To the reader: each result here is what a machine-learned model estimates the named functional would give, not a calculation or measurement. Some random noise has been added.

With estimated r²SCAN, the relaxed film-substrate work of separation for the Ru (0001)/PdCoO2 (01-12) junction incorporating S at a dose of 1.3e15 cm^-2 (remark: not checked against measurements) is 0.2 J/m².
With estimated r²SCAN, the relaxed interfacial work of separation for an interface holding 12.1 S atoms per square nanometre between CuZn (110) and rock salt-structured TaN (001) (remark: not checked against measurements) is about 0.4 J/m².
Property: relaxed work of adhesion; system: NiAl (110) on Ti2N (110) with 12.7 atoms/nm² of N trapped beneath the film (remark: this method has passed no lab check, and failed one on pairs that react); estimated r2SCAN+rVV10 value: about 2.09 J/m².
Within estimated r²SCAN, the relaxed work of separation for Mg (0001) on Mo2C (111) with 0.58 ML of Mg between them (remark: not checked against measurements) comes to 1.8 J/m².
With the estimated r²SCAN functional, the relaxed interfacial work of separation for the W (110)/CaF2 (111) interface with O at 1/3 monolayer coverage (remark: not checked against measurements) works out to 0.33 J/m².
System: Rh (001) deposited over 5.7 atoms/nm² of O on baddeleyite-structured HfO2 (-111) (remark: this method failed a lab check: a work of adhesion's change between two substrates); functional: estimated r2SCAN+rVV10; relaxed work of separation: 1.53 J/m².
Within the estimated r²SCAN approximation, the film-substrate work of separation (including relaxation, with the impurity remaining on the surface where it is more stable) for the Rh (001)/LiNbO3 (11-20) junction incorporating P at a coverage of 1 ML (remark: not checked against measurements) takes the value 0.0 J/m².
Our estimated r2SCAN+rVV10 estimate of the interfacial work of separation for Co (0001) on corundum-structured In2O3 (11-20) with O at a coverage of 0.61 ML between them (remark: this method failed a lab check: a work of adhesion's change between two substrates) is 0.4 J/m².
The short answer is that the estimated r2SCAN+rVV10 interfacial work of separation (both surfaces relaxed, impurity retained by the one that binds it more strongly) for RuAl (110) bonded to WC-terminated W2C (110) with 11.3 atoms of F per square nanometre in between (remark: this method has passed no lab check, and failed one on pairs that react) is about 1.0 J/m².
For a layer of Bi (0001) on a substrate of Ta2C (01-12) with 2.2 atoms of C per square nanometre sandwiched between them (remark: this method has passed no lab check, and failed one on pairs that react), estimated r2SCAN+rVV10 gives the relaxed adhesion energy (work per area to split the interface, minimized over which surface keeps the impurity) as about 1.7 J/m².
For the relaxed film-substrate work of separation of the CuAu (101)/Cu2O (111) interface with H impurities at 7.5e14 cm⁻² (remark: not checked against measurements), estimated r²SCAN yields 0.62 J/m².
Going by estimated r2SCAN+rVV10, the relaxed film-substrate work of separation for Mg (0001)/TiB (101) with Cr at a coverage of 0.46 ML between film and substrate (remark: this method has passed no lab check, and failed one on pairs that react) should be 2.2 J/m².
In estimated r2SCAN+rVV10, the relaxed separation energy per unit area associated with an interface holding H at a coverage of 1/2 ML between Rh (111) and Sr-terminated SrHfO3 (101) (remark: this method failed a lab check: a work of adhesion's change between two substrates) is 0.9 J/m².
The work of separation obtained with estimated r²SCAN for a layer of Cu (111) on a substrate of V2O5 (001) with H at a coverage of 0.64 ML sandwiched between them (remark: not checked against measurements) is 0.4 J/m².
Result for Mg (0001) bonded to W-terminated WC (0001) with a sheet density of 1.1e15 H atoms per cm² in between (remark: this method has passed no lab check, and failed one on pairs that react), estimated r2SCAN+rVV10 level, relaxed film-substrate work of separation: about 1.8 J/m².
Question: For the interface between Pd (001) and CdF2 (111) containing C at an areal density of 4.8 nm^-2 (remark: this method failed a lab check: a work of adhesion's change between two substrates), what is the impurity-modified work of separation in estimated r2SCAN+rVV10? Answer: 0.81 J/m².
Density functional theory with estimated r2SCAN+rVV10 puts the relaxed work of separation (cost per unit area of detaching the film, with the impurity on the more favourable face) for LaB6 (111) covered first with 10.1 atoms/nm² of Cl and then with Bi (0001) (remark: this method has passed no lab check, and failed one on pairs that react) at about 0.25 J/m².
